Surrogate-model predictions

According to ML-estimated r2SCAN+rVV10, the hexagonal SrAgP(0001)/rhombohedral NiCl2(0001) interface has a work of separation per unit area of 0.54 J/m². At the ML-estimated r2SCAN+rVV10 level, the orthorhombic BaAg2(011)/tetragonal Sn(100) interface shows a work of separation per unit area of 1.14 J/m².